Estimates for ideal, clean interfaces

Task: estimate the ML-estimated r²SCAN+rVV10 result for the fcc silver (100)/tetragonal diiron boride (101) interface.
Answer: work of separation W_sep 2.23 J m⁻²